## Mg3Cu8GePd9 (Cm)
ML-DFT (r2SCAN) results
imaginary part of the interband dielectric function at 5 eV: 5.55

## TaPt12Sn3 (P4/mmm)
ML-DFT (r2SCAN) results
imaginary part of the interband dielectric function at 5 eV: 8.8

## Zr2AlSb (P21/m)
ML-DFT (r2SCAN) results
imaginary part of the interband dielectric function at 5 eV: 11.3

## ScPt2Rh (Immm)
ML-DFT (r2SCAN) results
imaginary part of the interband dielectric function at 5 eV: 9.6

## Y6In3Ge6Pd7Au (P4/mmm)
ML-DFT (r2SCAN) results
imaginary part of the interband dielectric function at 5 eV: 8.08

## KCa2Au3 (Cmmm)
ML-DFT (r2SCAN) results
imaginary part of the interband dielectric function at 5 eV: 4.34

## Ti5Ge6 (Cmmm)
ML-DFT (r2SCAN) results
imaginary part of the interband dielectric function at 5 eV: 14.6

## Ta3VNb4 (P2/m)
ML-DFT (r2SCAN) results
imaginary part of the interband dielectric function at 5 eV: 18.2

## Zr3Sb (C2/m)
ML-DFT (r2SCAN) results
imaginary part of the interband dielectric function at 5 eV: 9.9

## Al2YZr9 (P4/mmm)
ML-DFT (r2SCAN) results
imaginary part of the interband dielectric function at 5 eV: 6.95

## Ag6CrGeO8 (I41/amd)
ML-DFT (r2SCAN) results
imaginary part of the interband dielectric function at 5 eV: 3.71

## Zn4InN3 (P63/mmc)
ML-DFT (r2SCAN) results
imaginary part of the interband dielectric function at 5 eV: 8.7

## GeCo12Br3 (P4/mmm)
ML-DFT (r2SCAN) results
imaginary part of the interband dielectric function at 5 eV: 5.14

## Ru2Pd9Sb (P4/mmm)
ML-DFT (r2SCAN) results
imaginary part of the interband dielectric function at 5 eV: 5.83

## La2Pd3Sn4Rh (P-4m2)
ML-DFT (r2SCAN) results
imaginary part of the interband dielectric function at 5 eV: 7.94

## NiRuB (C2/c)
ML-DFT (r2SCAN) results
imaginary part of the interband dielectric function at 5 eV: 9.4

## ScPdCuGa2 (P4/nmm)
ML-DFT (r2SCAN) results
imaginary part of the interband dielectric function at 5 eV: 7.85

## BaIr4Ge6 (I-42m)
ML-DFT (r2SCAN) results
imaginary part of the interband dielectric function at 5 eV: 11.1

## Pd3RhSe8 (C2/m)
ML-r2SCAN+rVV10 results
imaginary part of the interband dielectric function at 5 eV: 4.23

## Mg8Pd2Ga3 (Cmmm)
ML-DFT (r2SCAN) results
imaginary part of the interband dielectric function at 5 eV: 2.99

## Sr2AlSi2 (P4/mbm)
ML-DFT (r2SCAN) results
imaginary part of the interband dielectric function at 5 eV: 5.73

## Y5FeSe8 (P-62m)
ML-r2SCAN+rVV10 results
imaginary part of the interband dielectric function at 5 eV: 8.8

## Yb5Sc5O6F6 (Cmmm)
ML-DFT (r2SCAN) results
imaginary part of the interband dielectric function at 5 eV: 1.26

## Ba5Zr3In5Ni2Sn5 (C2/m)
ML-DFT (r2SCAN) results
imaginary part of the interband dielectric function at 5 eV: 6.49